ML-r2SCAN meta-GGA gives Sr2Ag2TeSF2 (P-42m) a largest shear piezoelectric strain coefficient of 2.87 pC/N.
ML-r2SCAN meta-GGA predicts that C6 Mo5 Rh3 Ti9 (Immm) has a lowest unscreened intraband plasma energy over electric-field directions of 1.69 eV.